Surrogate-model predictions

[ML-estimated r²SCAN+rVV10] orthorhombic Cu3Al(001) deposited on hexagonal MoP(10-11): separation work = 3.63 J m-2
[ML-estimated r²SCAN+rVV10] cubic Pt(111) deposited on cubic Ti3AlN(111): separation work = 5.88 J m-2
[ML-estimated r²SCAN+rVV10] cubic Rh(111) deposited on rhombohedral AgScO2(11-20) (remark: this method failed a lab check: work of separation): separation work = 1.74 J m-2
[ML-estimated r²SCAN+rVV10] cubic SrZrO3(100) deposited on cubic Rb2Te(110): separation work = 0.74 J m-2
[ML-estimated r²SCAN+rVV10] tetragonal CuAu(001) deposited on cubic NaCl(100) (remark: this method failed a lab check: work of separation): separation work = 0.51 J m-2
[ML-estimated r²SCAN+rVV10] tetragonal CuInSe2(101) deposited on cubic CsF(110): separation work = 0.42 J m-2
[ML-estimated r²SCAN+rVV10] cubic Ni(111) deposited on orthorhombic FeAl6(100): separation work = 3.63 J m-2
[ML-estimated r²SCAN+rVV10] Pnnm NiSb2(110) on R3c BiFeO3(11-20) (remark: this method failed a lab check: work of separation): separation work = 1.03 J m-2
[ML-estimated r²SCAN+rVV10] tetragonal In(101) deposited on trigonal HfSe2(0001) (remark: this method failed a lab check: work of separation): separation work = 0.44 J m-2
[ML-estimated r²SCAN+rVV10] hexagonal Nb3Se4(10-10) deposited on cubic NaI(100) (remark: this method failed a lab check: work of separation): separation work = 0.53 J m-2
[ML-estimated r²SCAN+rVV10] cubic Fe3Al(110) deposited on tetragonal SrNb4O6(001): separation work = 1.8 J m-2
[ML-estimated r²SCAN+rVV10] cubic Ir(111) deposited on cubic Sc3InN(111): separation work = 5.05 J m-2
[ML-estimated r²SCAN+rVV10] orthorhombic ZrSi(111) deposited on cubic CaSe(100) (remark: this method failed a lab check: work of separation): separation work = 0.88 J m-2
[ML-estimated r²SCAN+rVV10] hexagonal CaP(10-10) deposited on monoclinic Ca3WO6(10-1): separation work = 2.06 J m-2
[ML-estimated r²SCAN+rVV10] hexagonal V2GaC(0001) deposited on trigonal CaZn2As2(0001) (remark: this method failed a lab check: work of separation): separation work = 2.56 J m-2
[ML-estimated r²SCAN+rVV10] P63/mmc Tc(0001) on Pnma SrCaGe(001) (remark: this method failed a lab check: work of separation): separation work = 2.11 J m-2
[ML-estimated r²SCAN+rVV10] tetragonal BaTiO3(110) deposited on cubic KTaO3(110): separation work = 2.92 J m-2
[ML-estimated r²SCAN+rVV10] Hf(0001) on a HfSi(210) substrate (remark: this method has passed no lab check, and failed one on pairs that react): ideal work of separation (W_sep) = 3.9 J m-2
[ML-estimated r²SCAN+rVV10] tetragonal Sr2ZnN2(001) deposited on tetragonal Ba3TiS5(001): separation work = 0.56 J m-2
[ML-estimated r²SCAN+rVV10] tetragonal SrHBr(001) deposited on monoclinic ZnWO4(010): separation work = 0.31 J m-2
[ML-estimated r²SCAN+rVV10] Pnma Ru2Si(010) on Immm RbO(011) (remark: this method failed a lab check: work of separation): separation work = 0.55 J m-2
[ML-estimated r²SCAN+rVV10] hexagonal Ti(10-10) deposited on tetragonal NbGa3(101): separation work = 4.3 J m-2
[ML-estimated r²SCAN+rVV10] cubic SrMg(111) deposited on cubic Pd(111): separation work = 3.38 J m-2
[ML-estimated r²SCAN+rVV10] CuAu(101) on a PtSi(011) substrate (remark: this method has passed no lab check, and failed one on pairs that react): ideal work of separation (W_sep) = 2.35 J m-2
[ML-estimated r²SCAN+rVV10] hexagonal MoS2(0001) deposited on trigonal GaPO4(10-10): separation work = 0.21 J m-2
[ML-estimated r²SCAN+rVV10] trigonal Ti6O(0001) deposited on rhombohedral Bi2GeTe4(0001) (remark: this method failed a lab check: work of separation): separation work = 1.88 J m-2
[ML-estimated r²SCAN+rVV10] rhombohedral Ti2O3(11-20) deposited on orthorhombic ScGe(001): separation work = 1.6 J m-2
[ML-estimated r²SCAN+rVV10] cubic ZnTe(110) deposited on rhombohedral CaSnO3(01-12): separation work = 0.52 J m-2
[ML-estimated r²SCAN+rVV10] SiO2(100) (P41212) deposited on cubic PrN(100): separation work = 2.24 J m-2
[ML-estimated r²SCAN+rVV10] cubic MgCu2(110) deposited on orthorhombic Sb2Se3(100) (remark: this method failed a lab check: work of separation): separation work = 1.35 J m-2
[ML-estimated r²SCAN+rVV10] Ba(110) on a Mo-terminated Mo3Si(001) substrate (remark: this method has passed no lab check, and failed one on pairs that react): ideal work of separation (W_sep) = 1.95 J m-2
[ML-estimated r²SCAN+rVV10] cubic Cr(111) deposited on hexagonal Ti2AlC(0001): separation work = 3.54 J m-2